| formula | symmetry | system | functional | remark | result |
|---|---|---|---|---|---|
| monoclinic Sc₃SiSe₂ | C2/m | (1 0 1) facet | ML-r²SCAN | - | workfunction 3.43 eV |
| trigonal In₇V₄Se₁₄ | P3 | (101̄0) facet | ML-r²SCAN | - | surface energy per unit area 0.38 J/m² |
| Ba5Y2Al2TiO13 | P63/mmc | - | ML-HSE06 | - | predicted band-gap energy 4.13 eV |
| GaAsSb (12.5% Sb)–InGaAs (75% In) heterointerface (substrate: GaAs₀.₅Sb₀.₅(001)) | - | - | ML-HSE06 with spin–orbit coupling | this method failed a lab check | VBM of GaAs₀.₈₇₅Sb₀.₁₂₅ relative to In₀.₇₅Ga₀.₂₅As 0.17 eV |
| P42/mnm RuO2(110) on Cmc21 Bi2GeO5(100) | - | - | ML-r²SCAN+rVV10 with HSE06 band edges | this method failed a lab check | n-type Schottky barrier height 1.34 eV |
| aluminum gallium oxide glass (Ga/(Al+Ga) = 0.22) | - | - | ML-r²SCAN+rVV10 | a learned potential made the glass | ΔE_f -2.94 eV per atom |
| RbLuW2O8 | P2/c | - | ML-r²SCAN | without LO-TO splitting | highest phonon wavenumber at q = 0 (without LO–TO splitting) 951 cm^-1 |
| amorphous Ta47Si31Ni22 oxide | - | - | ML-r²SCAN+rVV10 | a learned potential made the glass | mass density ρ_m 5.62 g/cm3 |